crystal, space group, functional, remark, result
"BiScO3–CaSnO3 heterointerface, (001) orientation, at the in-plane lattice constant of BiScO3", -, an ML model of a dielectric-dependent hybrid+SOC, this method failed a lab check, conduction band lineup (CaSnO3 measured from BiScO3) -0.30 eV
intermetallic Au2Mo5Rh4, C2/m, ML-HSE06, -, predicted energy band gap 0.00 eV